A fitted model's guesses (not first-principles results).

With ML-r²SCAN, we obtain for orthorhombic HfCuZn14 (space group No. 38) a dip position in the reflection spectrum of 585 nm.